Machine-learning estimates.

When the (100) surface of Na2PbMgS4 (space group I-4) is calculated with ML-r2SCAN+rVV10, the IP is 6.14 eV.
We ran ML-r2SCAN on the (101̄3) surface of rubidium yttrium tantalum oxide (Rb₃YTa₂O₈) (space group P3̄m1) and found that its IP is 5.26 eV.